Neural-network predictions (not calculations).

Calculations on crystalline NbTiN2 on amorphous HfO2 with 2 O/nm² between them with ML-DFT (r2SCAN) (remark: a learned potential made the glass) yield a unrelaxed work of separation of 3.52 J/m².

Calculations on the PtOs/a-Al2O3 interface with ML-DFT (r2SCAN) (remark: a learned potential made the glass) yield a unrelaxed work of separation of 1.35 J/m².

With ML-DFT (r2SCAN), we obtain for the crystalline Pb3Ti/a-ZrO2 interface (remark: a learned potential made the glass) a unrelaxed work of separation of 1.12 J/m².

With ML-DFT (r2SCAN), we obtain for Mo3Ag on amorphous ZrO2 (remark: a learned potential made the glass) a unrelaxed work of separation of 1.47 J/m².

With ML-DFT (r2SCAN), we obtain for the crystalline Cr3BaN4/a-HfO2 interface (remark: a learned potential made the glass) a unrelaxed work of separation of 2.07 J/m².

With ML-DFT (r2SCAN), we obtain for the crystalline V3Ta/a-Al2O3 interface (remark: a learned potential made the glass) a unrelaxed work of separation of 3.65 J/m².

Calculations on the largely disordered AgPb/a-HfO2 interface with ML-DFT (r2SCAN) (remark: a learned potential made the glass) yield a unrelaxed work of separation of 0.34 J/m².

With ML-DFT (r2SCAN), we obtain for the largely disordered lanthanum/a-ZrO2 interface (remark: a learned potential made the glass) a unrelaxed work of separation of 4.24 J/m².

With ML-DFT (r2SCAN), we obtain for the calcium monosilicide/a-HfO2 interface, interfacial oxygen 2 nm⁻² (remark: a learned potential made the glass) a unrelaxed work of separation of 2.90 J/m².

Calculations on the largely disordered Ba3Nb/a-HfSiO4 interface, interfacial oxygen 2 nm⁻² with ML-DFT (r2SCAN) (remark: a learned potential made the glass) yield a unrelaxed work of separation of 2.72 J/m².

Calculations on PbZr on amorphous HfO2 with ML-DFT (r2SCAN) (remark: a learned potential made the glass) yield a unrelaxed work of separation of 1.37 J/m².

With ML-DFT (r2SCAN), we obtain for the Ru3Zr/a-HfO2 interface, interfacial oxygen 2 nm⁻² (remark: a learned potential made the glass) a unrelaxed work of separation of 3.31 J/m².

With ML-DFT (r2SCAN), we obtain for the AlCa/a-HfO2 interface (remark: a learned potential made the glass) a unrelaxed work of separation of 2.47 J/m².

Calculations on the HfPd/a-HfO2 interface with ML-DFT (r2SCAN) (remark: a learned potential made the glass) yield a unrelaxed work of separation of 3.28 J/m².

With ML-DFT (r2SCAN), we obtain for crystalline Pt3Fe on amorphous HfO2 with 7 O/nm² between them (remark: a learned potential made the glass) a unrelaxed work of separation of 2.21 J/m².

Calculations on In3Cu on amorphous Al2O3 with 7 O/nm² between them with ML-DFT (r2SCAN) (remark: a learned potential made the glass) yield a unrelaxed work of separation of 2.46 J/m².